Rough figures, taken from calculations and perturbed at random

baddeleyite-type HfO2, one C atom in place of a host O atom adjacent to one Lu atom in place of a host Hf atom / approximate HSE06 / transition level above valence band (+2/0) 3.62 eV
MgO (Fm-3m), magnesium vacancy next to a V_Mg vacancy / approximate HSE06 (remark: the host may rearrange around v_Mg–v_Mg(+1); a lower state of v_Mg–v_Mg(+1) may be missing; v_Mg–v_Mg(0) can rearrange into a lower defect; the host may rearrange around v_Mg–v_Mg(0)) / transition level for +1/0 relative to the VBM 0.05 eV